Surrogate-model predictions

## wurtzite GaN, nearest-neighbor pair of substitutional tungsten on the gallium sublattice and fluorine in place of one nitrogen atom
ML-estimated HSE06 results
binding energy (attraction positive) for F_N(+2) + W_Ga(+3) → F_N–W_Ga(+5): -2.74 eV

## m-HfO2, complex of O on the Hf site and interstitial Li
ML-predicted HSE06 results
stabilization energy of the pair in O_Hf(+2) + Li_i(+1) → O_Hf–Li_i(+3): 0.67 eV

## wurtzite ZnO, complex of one Sc atom in place of a host Zn atom and the Li interstitial at nearest-neighbour separation
ML-HSE06 results
complex binding energy for total charge +2: -0.5 eV

## c-Si, Zn on Si's site next to interstitial N
estimated HSE06 results
energy lowering upon pairing, Zn_Si(-1) + N_i(+1) → Zn_Si–N_i(0): 1.55 eV

## α-Al2O3, extra, interstitial Cu atom next to a Na atom at an interstitial site
ML-estimated HSE06 results
binding energy of the pair in charge state +3: -0.57 eV

## zinc-blende ZnSe (space group F-43m), Te-on-Se substitution adjacent to substitutional Mn on the Zn site
estimated HSE06 results
complex binding energy with E_F at the conduction band's bottom: 0.27 eV

## diamond (C), one B atom in place of a host C atom directly beside Zn substituting for C
ML-HSE06 results
binding energy of the complex formed via B_C(-1) + Zn_C(+1) → B_C–Zn_C(0): 1.95 eV

## Hf0.5Zr0.5O2 in hafnia's polar orthorhombic form, with Hf and Zr in alternate (001) planes, In_Zr-O_i complex
surrogate HSE06 results
neutral binding energy: 0.63 eV

## zinc-blende GaAs, complex of Y occupying one Ga site and the Cl interstitial at nearest-neighbour separation
ML-estimated HSE06 results
neutral binding energy: 0.35 eV

## bulk 2H-WSe2, Se vacancy next to the I-on-Se substitution
estimated HSE06 results
charge-neutral pair binding energy: 0.9 eV

## HfSiO4 (space group I41/amd), fluorine on the oxygen site next to an antimony atom occupying a silicon site
surrogate HSE06 results
binding energy of the -4 complex: 1.22 eV

## hexagonal La2O3 (space group P-3m1), interstitial O next to interstitial vanadium (V, which isn't a vacancy)
ML-HSE06 results
pairing energy for O$_\text{i}^{0}$ + vanadium$_\text{i}^{4+}$ → (O$_\text{i}$-vanadium$_\text{i}$)$^{4+}$ (positive = bound): 0.26 eV

## β-Ga2O3, nearest-neighbor pair of a C_i interstitial and W replacing a Ga atom
ML-estimated HSE06 results
binding energy for E_F pinned at mid-gap: -0.68 eV

## bixbyite Y2O3, B on Y's site next to interstitial O
ML-estimated HSE06 results
binding energy of the neutral pair: 0.61 eV

## 4H-SiC, nearest-neighbour pair of the Cr_Si substitutional defect and As substituting for Si
surrogate HSE06 results
complex binding energy for total charge +1: 0.04 eV

## zinc-blende SiGe, N_Ge-Sn_Ge complex, an ordered alloy
ML-estimated HSE06 results
binding energy (positive if they attract) (N_Ge(0) + Sn_Ge(0) → N_Ge–Sn_Ge(0)): 0.23 eV